Machine-learning estimates, not calculations

ML-HSE06 run on wurtzite AlN (P63mc), Br on N's site next to Sc on Al's site finished: association energy for Br_N(0) + Sc_Al(0) → Br_N–Sc_Al(0) = 0.44 eV
surrogate HSE06 run on polar orthorhombic HfO2, S on O's site next to Ti on Hf's site (remark: shallow levels aren't counted) finished: thermodynamic -1/-2 level above the valence band = 5.18 eV